Machine-learning estimates, not calculations

| Compound | Space group | System | Method | Result |
|---|---|---|---|---|
| monoclinic HfO2 | P21/c | Nb on Hf's site next to interstitial Li | ML-predicted hybrid DFT (HSE06) | binding energy (positive if they attract) (between neutral defects) 1.45 eV |
| 4H-SiC | - | bismuth–yttrium defect pair (Bi(C)–Y(Si)) | ML-predicted hybrid DFT (HSE06) | binding energy (positive if they attract) (Bi_C(+2) + Y_Si(0) → Bi_C–Y_Si(+2)) 1.35 eV |